Al4 O3 Sb4 Te21 Ti4 [P42nm], (100)-oriented surface | ML-r²SCAN+U | surface energy σ 0.2 J m-2
Al16 Hf6 Os7 [Fm-3m], (100)-oriented surface | ML-r2SCAN | surface energy σ 2.1 J m-2
Na2LiTa3O9 [P2/m], (001) surface | ML-r²SCAN+rVV10 | surface energy σ 1.1 J m-2
Co1 Mn2 O9 Sr4 [P1], (10-2)-oriented surface | ML-r²SCAN+U | surface energy σ 1.1 J m-2
Fe3 Ir2 [C2/m], (11-2)-oriented surface | ML-r2SCAN | surface energy σ 2.3 J m-2
Fe1 Pd2 Zn1 [Fm-3m], (100)-oriented surface | ML-r2SCAN | surface energy σ 1.7 J m-2
Ba1 In1 N1 [Cmcm], (131)-oriented surface | ML-r2SCAN | surface energy σ 0.5 J m-2
N9 O1 P1 [P21/c], (111)-oriented surface | ML-r²SCAN+rVV10 | surface energy σ 0.1 J m-2
Ag1 As1 K2 Se1 Zn1 [P-3m1], (11-20)-oriented surface | ML-r²SCAN+rVV10 | surface energy σ 0.5 J m-2
Fe1 Ga15 La8 Ru24 [Cmm2], (021)-oriented surface | ML-r2SCAN | surface energy σ 1.7 J m-2
Pd1 Pt1 Y2 [P21/m], (101)-oriented surface | ML-r2SCAN | surface energy σ 1.3 J m-2
Ta1 V4 [C2/m], (001)-oriented surface | ML-r2SCAN | surface energy σ 2.6 J m-2
B8 In1 Nb16 Pb1 Si6 [Cmmm], (010)-oriented surface | ML-r2SCAN | surface energy σ 1.2 J m-2
Nb3C2Bi2 [R-3m], (0001) surface | ML-r2SCAN | surface energy σ 0.1 J m-2
Pb1 Se3 [P4/mmm], (101)-oriented surface | ML-r²SCAN+rVV10 | surface energy σ 0.3 J m-2
As2 Be1 Li2 Zn1 [I-42d], (110)-oriented surface | ML-r2SCAN | surface energy σ 0.6 J m-2